Estimated by a model fitted to DFT

surrogate HSE06 predicts that the Fe_i-O_i associate in ferroelectric orthorhombic hafnium oxide (remark: shallow levels aren't counted) has a charge-state transition level (−1/−2) under the CBM of 2.12 eV.
estimated HSE06 predicts that Sc on Be's site next to interstitial H in wurtzite BeO (space group P63mc) (remark: shallow levels aren't counted) has a charge-state transition level (+2/0) under the CBM of 5.41 eV.
surrogate HSE06 predicts that the Al_Ti-Hf_Ti associate in anatase (titanium dioxide) (remark: shallow levels aren't counted) has a charge-state transition level (0/−1) under the CBM of 2.87 eV.
surrogate HSE06 predicts that the B_N-Sn_B associate in h-boron nitride (space group No. 194) (remark: shallow levels aren't counted) has a donor ionization energy (+1/0) of 3.38 eV.
ML-predicted HSE06 gives the Cl_As-H_i associate in aluminum arsenide (AlAs) (remark: shallow levels aren't counted) a charge-state transition level (0/−1) under the CBM of 0.23 eV.
ML-predicted HSE06 gives the Re_In-H_i associate in indium phosphide (InP) (remark: shallow levels aren't counted) a charge-state transition level (+3/+2) under the CBM of 1.18 eV.
surrogate HSE06 predicts that Sn on C's site next to Zr on C's site in C (space group Fd-3m) (remark: shallow levels aren't counted) has a charge-state transition level (0/−2) under the CBM of 0.05 eV.
surrogate HSE06 gives the La_Al-Mn_i associate in θ-alumina (space group No. 12) (remark: shallow levels aren't counted) a charge-state transition level (+2/+1) under the CBM of 3.75 eV.
surrogate HSE06 gives the Al_Sn-Te_O associate in rutile tin dioxide (remark: shallow levels aren't counted) a charge-state transition level (+3/+1) under the CBM of 1.62 eV.
surrogate HSE06 gives O on C's site next to S on C's site in 3C-SiC (space group F-43m) (remark: shallow levels aren't counted) a charge-state transition level (+4/+2) under the CBM of 1.53 eV.
ML-HSE06 gives the Sn_Al-K_i associate in aluminum nitride (AlN) (remark: shallow levels aren't counted) a charge-state transition level (−1/−2) under the CBM of 0.11 eV.
ML-HSE06 predicts that Zr on Sr's site next to interstitial F in tetragonal SrTiO3 (space group I4/mcm) (remark: shallow levels aren't counted) has a charge-state transition level (+2/+1) under the CBM of 2.79 eV.